formula, functional, remark, electron barrier [eV]
NbAs(001) [I4₁md]/SiS₂(010) [Ibam] interface, ML-r²SCAN+rVV10 with HSE06 band edges, this method failed a lab check, 2.05
Pm-3m FeCo(110) on Fm-3m SrS(100), ML-r²SCAN+rVV10 with HSE06 band edges, this method failed a lab check, 0.70